# ML estimates for known or invented materials (not simulated directly)

ML-r2SCAN with HSE06's shift run on GaYON glass (28.8 at.% Ga, 17.7 at.% Y, 20.9 at.% O and 32.6 at.% N) (remark: a learned potential made the glass; this method failed a lab check) finished: estimated optical band gap E_g from the Tauc plot = 2.95 eV
ML-r2SCAN+rVV10 run on Zr3Ti2Ag5I5O30 (P-1) finished: incompressibility = 81 GPa
ML-DFT-r2SCAN run on TaNb2W (No. 123), W/Nb site exchange, charge: 0 finished: close anti-site pair energy = -0.10 eV
ML-r2SCAN with HSE06 band edges run on BaGd2Sc2O7 (No. 136), F-for-O substitution (FO), in the growth that favours it most (remark: further charges may be stable) finished: formation energy (E_F = E_g/2) = -1.11 eV
ML-r2SCAN+rVV10 with HSE06 band edges run on film of fcc Au(111) on hexagonal AlN(11-20) (remark: this method failed a lab check) finished: n-type Schottky barrier = 3.14 eV
ML-DFT-r2SCAN run on YbRh6Bi4 (No. 187) finished: formation energy = -0.24 eV atom⁻¹
ML-r2SCANh run on InGa2Sb3 (No. 36) finished: static k value = 15.4
ML-DFT-r2SCAN run on Cs4KRbLi4I10 (No. 62), temperature: 300 finished: average lattice thermal conductivity κ_L at 300 K without isotope scattering (Boltzmann transport equation, r2SCAN) = 0.245 W/m·K